Rough figures, taken from calculations and perturbed at random.

If you need the (+2/0) transition level above the valence band for a F–Ga defect pair (F_O–Ga_Sn) in α-tin monoxide (P4/nmm), approximate DFT (r2SCAN) gives 0.29 eV.
The approximate DFT (r2SCAN) data give the (+1/0) donor level above the valence band for a Sc–vacancy defect pair (Sc_Zr–V_O) in monoclinic zirconium dioxide as 3.45 eV.
We consider a B–vacancy defect pair (B_Si–V_Si) in 4H-silicon carbide (remark: B_Si–v_Si can rearrange into a lower defect), for which the approximate hybrid DFT (HSE06) (−2/−3) triple acceptor level above the valence band is 2.91 eV.
The (−1/−2) double acceptor level above the valence band for a Nb–Sr defect pair (Nb_Hf–Sr_Hf) in monoclinic hafnia (P2_1/c), according to approximate PBE0, is about 4.57 eV.
Here the (+2/+1) double donor level above the valence band for a Sr–H defect pair (Sr_Hf–H_i) in baddeleyite-type hafnia (remark: the host may rearrange around Sr_Hf–H_i(+2); a lower state of Sr_Hf–H_i(+2) may be missing; the host may rearrange around Sr_Hf–H_i(+1)) is given by approximate hybrid DFT (HSE06) as 0.79 eV.
In the case of a C–Zr defect pair (C_N–Zr_Al) in AlN (aluminum nitride) (remark: at or just beyond a band edge in HSE06), the (−1/−2) double acceptor level above the valence band from approximate DFT (r2SCAN) is 5.16 eV.
Entry for a La–Sr defect pair (La_Hf–Sr_Hf) in monoclinic HfZrO4 (HZO) (Pc, an ordered alloy) (remark: the host may rearrange around La_Hf–Sr_Hf(-1)): approximate DFT (r2SCAN) (0/−1) acceptor level above the valence band = about 0.38 eV.
This section concerns a C–P defect pair (C_Si–P_Si) in beta-silicon nitride, whose (−1/−3) transition level above the valence band in approximate hybrid DFT (HSE06) is about 4.5 eV.
Method: approximate PBE0; property: (+1/0) donor level above the valence band; structure: a Si–Si defect pair (Si_Hf–Si_Hf) in monoclinic hafnia; value: 0.9 eV.
Entry for a C–vacancy defect pair (C_O–V_O) in β-gallium(III) oxide: approximate DFT (r2SCAN) (0/−2) transition level above the valence band = about 2.3 eV.
The approximate hybrid DFT (HSE06) functional places the (−1/−2) double acceptor level above the valence band for a Ge–Zr defect pair (Ge_Al–Zr_Al) in AlN (aluminum nitride) (remark: the host may rearrange around Ge_Al–Zr_Al(-2)) at about 4.9 eV.
Q: What is the approximate hybrid DFT (HSE06) (+1/0) donor level above the valence band for a Nb–Zr defect pair (Nb_Hf–Zr_Hf) in baddeleyite-type hafnia? A: 3.98 eV.
For F on O's site next to Si on Hf's site in HfSiO4 (I41/amd), the (+1/0) donor level above the valence band at the approximate hybrid DFT (HSE06) level of theory is 4.55 eV.
